compound	functional	remark	per-atom formation energy [eV atom⁻¹]
amorphous Mg64Al21H15 oxynitride with 41% N	ML-r²SCAN+rVV10	a learned potential made the glass	-2.01